Properties predicted by machine learning for possibly hypothetical materials:

hexagonal Gd(ClO4)3 (P63/m, no. 176) by ML-PBEsol+U => electronic permittivity 2.67
BiTbSe3 (Ama2) by ML-HSE06 => electronic permittivity 9.3
orthorhombic Sc2(HTaO3)3 (Pnma, no. 62) by ML-r²SCAN => electronic permittivity by r2SCAN 5.09
orthorhombic SrScZnInS4 (Cmcm, no. 63) by ML-r2SCAN and r2SCAN+rVV10 => electronic permittivity 6.93
monoclinic hafnium germanate (HfGeO4) (P2/c, no. 13) by ML-r²SCAN => electronic permittivity by r2SCAN 4.33
tetragonal MgTl2SiP4 (I-42m, no. 121) by ML-r²SCAN => electronic permittivity by r2SCAN 11.0
rhombohedral RaCa2V2O8 (R-3, no. 148) by ML-HSE06 => electronic permittivity 3.50
TlAgF2 (R-3m) by ML-PBEsol+U => electronic permittivity 4.47
monoclinic Y3MgONSe3 (P21/m, no. 11) by ML-PBE0 => electronic permittivity 5.70
Ta12MoO33 (C2) by ML-r²SCAN => electronic permittivity 4.63
orthorhombic CsTbSiO4 (P212121, no. 19) by ML-HSE06 => electronic permittivity 3.01
tetragonal Fr3PaF8 (P-4m2, no. 115) by ML-r²SCAN => electronic permittivity by r2SCAN 2.37